Predictions of a model fitted to DFT for known or invented materials

ML-DFT (r2SCAN) run on HfGe₂O₆ (space group R3̄) finished: predicted rate of change of the minimum vertical gap with the natural logarithm of volume = -6.72 eV
ML-r2SCAN+rVV10 run on ScCrGe₂ (space group Pbam) finished: Fermi-level spin polarization magnitude = 0.2 %